Predictions of a model fitted to DFT for known or invented materials (not first-principles results)

When C5H8N2O2 [Pnma] is calculated with ML-r2SCAN+rVV10, the predicted VBM–CBM gap is 3.71 eV.

We ran ML-r2SCAN+rVV10 on NaLi7I8 [Fm-3m] and found that its directionally averaged lattice thermal conductivity κl at 300 K for a monoisotopic composition (Peierls–Boltzmann equation, r2SCAN) is 0.89 W/m-K.

When triclinic Hg5Tl8Y12Sr5O40 [P1, triclinic] is calculated with ML-DFT-HSE06, the optical permittivity ε_opt is 4.39.

We ran ML-HSE06+SOC on Al0.5625Ga0.4375N/In0.3125Ga0.6875N on GaN(0001) (remark: this method failed a lab check) and found that its Ev(Al0.5625Ga0.4375N) - Ev(In0.3125Ga0.6875N) is -0.71 eV.

When P-3m1 Mg3Sb2(0001) on P63/mmc Na3Sb(0001) is calculated with ML-r2SCAN+rVV10 with HSE06 band edges, the Ev(Mg3Sb2) - Ev(Na3Sb) is 0.64 eV.

When hexagonal Ga2Au2ZrMg [P-6m2, hexagonal] is calculated with ML-DFT-r2SCAN, the ΔHf is -0.57 eV/atom.

We ran ML-DFT-HSE06 on tetragonal V3TiP4O17 [I-4m2, tetragonal] and found that its predicted VBM–CBM gap is 0.90 eV.

We ran ML-DFT-r2SCAN on amorphous Si0.91Sr0.09O1.12N0.527 (remark: a learned potential made the glass) and found that its formation energy per atom is -2.27 eV/atom.